Estimated by a model fitted to DFT

crystal, symmetry, case, method, result
HfO2, Pca21, "Co migration by the interstitial mechanism, polar orthorhombic, charge +2", ML-predicted r2SCAN, migration barrier 2.63 eV
4H-SiC, -, Ge on Si's site next to Pd on C's site, ML-predicted HSE06, energy released by the reaction Ge_Si(0) + Pd_C(0) → Ge_Si–Pd_C(0) 0.12 eV
θ-Al2O3, -, diffusing Ru interstitials in the +4 charge state, ML-predicted r2SCAN, long-range migration barrier 1.64 eV
alpha-quartz SiO2, P3221, Sb on Si's site next to Y on Si's site, ML-predicted HSE06, complex binding energy for total charge -2 -0.37 eV
wurtzite GaN, P63mc, complex of C replacing a N atom and interstitial F, ML-predicted HSE06, neutral binding energy 1.78 eV